| Crystal | Symmetry | Theory | Mean ε2 over 800–2500 nm (interband only, no Drude term) |
|---|---|---|---|
| MgAlAs | Pnma | ML-r²SCAN+rVV10 | 10.4 |
| Ti2VPt5 | P4/mmm | ML-DFT-r2SCAN | 36.1 |
| Ba2Pd6InAs | R-3m | ML-DFT-r2SCAN | 33.1 |
| NiRhPdAu | I-4m2 | ML-DFT-r2SCAN | 55.3 |
| TbReB4 | Pbam | ML-DFT-r2SCAN | 22.1 |
| Th2Au2Si2N | C2/m | ML-DFT-r2SCAN | 22.1 |
| Np6SiBi18Se8 | R-3m | ML-DFT-r2SCAN | 34.5 |
| Mg5AlGa2Rh2 | P4/mmm | ML-DFT-r2SCAN | 38.1 |
| Mg6Zn2F | Immm | ML-DFT-r2SCAN | 53.3 |
| Mn5GeB2 | I4/mcm | ML-DFT-r2SCAN | 37.7 |
| Nb4Rh17Te4 | Cm | ML-DFT-r2SCAN | 47.1 |
| Ca3Zn3Ga | C2/m | ML-DFT-r2SCAN | 37.7 |